Compound  Space group  Method  Heat of formation [eV atom⁻¹]
Mn₄MoHf₅  No. 123  ML-r²SCAN  -0.01
BiY₄Sb₃  No. 221  ML-r²SCAN  -1.34
Pt₁₅Tl₄Si  No. 123  ML-r²SCAN  -0.15
CoSr₂Ge₂O₇  No. 186  ML-r²SCAN  -2.26
HgMg₁₁Sc  No. 12  ML-r²SCAN  -0.04
AlSSe4  P2/m  ML-r2SCAN+rVV10  -0.29
Na₂Ra₅BaS₉  No. 154  ML-r2SCAN+rVV10  -1.86
K2TiO2Se  Cmcm  ML-r²SCAN  -2.33